Approximate values: calculated results with some random noise added.

For F on O's site next to Ga on Hf's site in HfZrO4 (Pc, an ordered alloy), the charge-state transition level (1+/0) referenced to the VBM at the approximate r²SCAN level of theory is about 0.1 eV.
If approximate HSE is used for the Li–Be complex (Li_Al–Be_Al) in wurtzite AlN, the resulting E_bind for Be_Al (q = -1) + Li_Al (q = 0) → (Be_Al-Li_Al) (q = -1) (positive = bound) is about 0.15 eV.
We report the approximate r²SCAN vacancy formation energy for Re migration by the vacancy mechanism in Nb (Im-3m, bcc, on Nb's site, paired with a vacancy of Nb) as about 2.5 eV.
The approximate HSE result for the E_bind for neutral defects (positive = bound) of the vacancy–Cl complex (V_Mo–Cl_S) in 2H-MoS2 is 2.60 eV.
[approximate HSE] The charge-state transition level (4+/3+) referenced to the VBM for Cl on C's site next to P on Si's site in 4H-SiC (P63mc) (remark: Cl_C–P_Si(+4) may not be converged) is about 0.11 eV.
In the case of P interstitial migration in 4H-SiC (P6_3mc, +3 charge state), the 3D migration energy Em (upper bound) from approximate r²SCAN is 2.41 eV.
Within approximate r²SCAN, the solute segregation energy at the strongest trapping site for Mo alloyed with O (T = 900 K) comes to -2.70 eV.
If approximate HSE is used for the C–Be complex (C_As–Be_B) in cubic BAs (remark: Be_B–C_As(0) may not be converged), the resulting E_bind for neutral defects (positive = bound) is 0.6 eV.
Checked the approximate r2SCAN+rVV10 interface separation energy for Ba2ZrS4(001) [I4/mmm]/CdS(11-20) [P6_3mc] and got 1.24 J m⁻².
Note on the Σ5(210) Rh GB interstitially co-doped with Si at position 1 and P at position 2: E_seg per defect with approximate r2SCAN (Ansatz, on a learned potential's structure, coarse mesh) is -0.25 eV.
Note that the approximate r2SCAN+rVV10 with HSE06 band edges valence band offset ΔEv (positive if lower in InGaN2) for an AlInAs2(112) [P-4m2] [zincblende (110)]/InGaN2(100) [Pmc2_1] [wurtzite (11-20)] heterostructure is about 1.1 eV.
Estimated metastable charge-state transition level (3-/4-) referenced to the VBM for the Zn–Si complex (Zn_Al–Si_Al) in α-Al2O3 (remark: some electrons of Si_Al–Zn_Al(-4) may be the host's own; Si_Al–Zn_Al(-4) may not be converged) (approximate HSE): 7.80 eV.
Turning to Ru interstitial migration in zinc blende GaAs (F-43m, neutral, unpaired electrons: 2) (remark: The search reached its limit of time before it had tried every likely hop, so a lower path is likelier than usual), the approximate HSE Em (3D) amounts to 1.01 eV.
Within the approximate r²SCAN approximation, the unrelaxed work of separation for crystalline Ta3MoN4 on amorphous Al2O3 with 2 O/nm² between them (remark: a learned potential made the glass) takes the value about 1.36 J m⁻².
The ΔE_seg (bulk Si → interface) for substitutional Be on Ge or Si sites at the Si0.5Ge0.5/Si(110) interface (sheet concentration of 0.6×10¹⁴ atoms/cm²) (remark: the alloy is an ordered stand-in), according to approximate r²SCAN, is -0.68 eV.
The approximate HSE data give the charge-state transition level (1-/2-) under the CBM for the vacancy–Te complex (V_Ga–Te_Sb) in cubic GaSb as 0.02 eV.
The approximate HSE06 + spin-orbit coupling prediction for the segregation energy ΔE_seg vs. bulk of As for Ge in plane 1 (site 3, with 1 Ti, 2 Ge and 1 Si as neighbours) at a contact of amorphous Ti0.33(Si,Ge)0.67 on Si0.5Ge0.5, sample 2 is about -1.34 eV.
The short answer is that the approximate r²SCAN interfacial segregation energy relative to bulk GaAs for H as an interstitial at the interface of AlAs on GaAs(001) (1.56×10¹⁴ per cm²) (remark: a nearly equal site gives another shift) is about -0.1 eV.
